## β-Al0.5In0.25Ga1.25O3/β-Al1.25Ga0.75O3 on β-Ga2O3(010)
an ML model of a dielectric-dependent hybrid + SOC results
remark: this method failed a lab check
conduction band step from the first layer to the second layer: 1.06 eV

## PbTiO$_{3}$/Ag$_{0.5}$K$_{0.5}$NbO$_{3}$ heterojunction on KTaO$_{3}$(001)
an ML model of a dielectric-dependent hybrid + SOC results
remark: this method failed a lab check
conduction band step from the first layer to the second layer: -0.41 eV

## Sr0.5Pb0.5Zr0.5Sn0.5O3/KTaO3 on GdScO3(001)
an ML model of a dielectric-dependent hybrid + SOC results
remark: this method failed a lab check
conduction band step from the first layer to the second layer: -1.31 eV

## β-Ga$_{0.5}$Al$_{1.5}$O$_{3}$/β-In$_{0.5}$Al$_{1.5}$O$_{3}$ heterojunction on β-Ga$_{2}$O$_{3}$(001)
an ML model of a dielectric-dependent hybrid + SOC results
remark: this method failed a lab check
conduction band step from the first layer to the second layer: -0.44 eV